RuPd2Sn2 (#11), neutral vacancy on the ruthenium sublattice, Ru-rich / ML-r²SCAN / change of net moment: 0.01 μB
Fr2MgSiSeS3 (Cm), neutral Se vacancy, Se-rich / ML-r²SCAN / change of net moment: 0.00 μB
GdPt2Sc2 (#129), neutral vacancy on the gadolinium sublattice, Gd-rich / ML-r²SCAN / change of net moment: 1.39 μB
Zn3B7As2N7 (#143), neutral vacancy on the zinc sublattice, Zn-rich / ML-r²SCAN / change of net moment: 0.00 μB
Ge8Co5B4 (#65), neutral vacancy on the boron sublattice, B-rich / ML-r²SCAN / change of net moment: -0.01 μB
C9H17NO2 (#2), neutral vacancy on the hydrogen sublattice, H-rich / ML-r²SCAN / change of net moment: 0.93 μB
Sr3Zn2Ge4 (C2/m), neutral Sr vacancy, Sr-rich / ML-r²SCAN / change of net moment: -0.01 μB
nickel orthotellurate (#148), neutral vacancy on the tellurium sublattice, Te-rich / ML-r²SCAN / change of net moment: 1.34 μB